Estimates, from a fitted model

ML-estimated fundamental gap [eV]
Pb0.95In0.05Ta2V2O11 2.3
Sr3Sc2S2H2O5 3.9
CdS3Sn 2.0
AgNbS3 0.8
NRb3 1.1
CrKNdO4Tl 2.1
SrAg2SnS4 1.6
Ba0.6Sr1.4Eu2Mn4O11.08 1.2
double perovskite Ca2CrO6Sb 2.6
Te0.1Ag3PSe1.9 1.3
AsKPbSe4 1.5
Ba0.98Sr0.02La2PdO5 2.6
AsCdLi 0.60
As5GaIn3Nd 0.58
Cr1.98Ru0.02ClOI 1.9
Gd0.55O4Tb0.45V 3.5
LaSe2Tl 1.9
GeS0.4Se0.6 (Pnma) 1.3
Er2F3N (Pbcn) 4.1
SrIn1.6Tb0.4S4 2.4
WS0.98Se1.02 1.8
Ba2SbSe5Sm 1.8
CuGaSrTe3 1.0
Ta2Fe0.75Co0.25N0.1O5.85 2.3
RbZn2CoBr2O3 3.7
Cu2O3Se 2.5
Cd2N4SiSn (I-4) 2.0
CdSe4SnTl2 1.2
CeS0.3O0.7F 2.5
WS1.6Se0.4 2.0
AgGaPd2S4 1.6
Al2Ca4O7 6.1